Machine-learning estimates, not calculations

{"compound": "P2O5 (100) on a HfGeTe4 (010) substrate", "method": "estimated r2SCAN+rVV10", "work of separation [J/m²]": 0.13}
{"compound": "Fm-3m Co(100) on P-3m1 Pd3P2S8(0001)", "method": "estimated r2SCAN+rVV10", "remark": "this method failed a lab check: work of separation", "work of separation [J/m²]": 1.01}
{"compound": "Nb4O5 (100) on a W5Si3 (100) substrate", "method": "estimated r2SCAN+rVV10", "work of separation [J/m²]": 2.66}
{"compound": "Ti2GaN (0001) on a Hf (10-10) substrate", "method": "estimated r2SCAN+rVV10", "work of separation [J/m²]": 4.07}
{"compound": "P63/mmc Ti2AlN(0001) on Fm-3m Fe3Si(111)", "method": "estimated r2SCAN+rVV10", "work of separation [J/m²]": 4.2}
{"compound": "Ta (100) on a ZrGe2 (021) substrate", "method": "estimated r2SCAN+rVV10", "work of separation [J/m²]": 3.79}
{"compound": "FeRh (100) on a Bi4Ge3O12 (100) substrate", "method": "estimated r2SCAN+rVV10", "remark": "this method failed a lab check: work of separation", "work of separation [J/m²]": 2.26}
{"compound": "Ni2Si (100) on a Th (100) substrate", "method": "estimated r2SCAN+rVV10", "work of separation [J/m²]": 3.93}